About these data: all values are estimated by a machine-learned model of the named method and are neither calculated nor measured. Some random noise has been added.

Entry for one Li atom in an interstitial position where V5Si3 meets SiGe(001) (remark: an idealized interface): estimated r2SCAN interfacial segregation energy (energy at the preferred interface site, taking the semiconductor interior as zero) = -1.0 eV.
As for an interstitial S atom placed at the alpha-FeSi2-on-Si(001) interface (remark: an idealized interface), the segregation energy per dopant atom with estimated r2SCAN comes out at -2.13 eV.
We consider Be on a host lattice site placed at the ZrRh3-on-Ge(110) interface (remark: an idealized interface), for which the estimated r2SCAN segregation energy (dopant energy at the best interface site minus that inside the semiconductor) is -1.22 eV.
Turning to Sn substituting for Ge at the plane of contact between BaSi and Ge(111) (remark: an idealized interface), the estimated r2SCAN best-site segregation energy (interface minus semiconductor interior) amounts to -0.52 eV.
For In occupying one Si site where amorphous SnO2 meets Si(001) (remark: an idealized interface; a learned potential made the glass), the segregation energy (negative when the best interface site is more stable than a site inside the semiconductor) expected from estimated r2SCAN is 0.4 eV.
Using estimated r2SCAN, we find that the bulk-to-interface transfer energy (dopant energy at the best interface site minus that in the semiconductor) for the Mn_i defect where V2H meets Si(001) (remark: an idealized interface) is -2.9 eV.
Within the estimated r2SCAN approximation, the energy of segregation (dopant at the optimal interface site minus dopant in the semiconductor) for a single vanadium interstitial at the interface that SiGe(001) forms with Ru2Si (remark: an idealized interface) takes the value -2.0 eV.
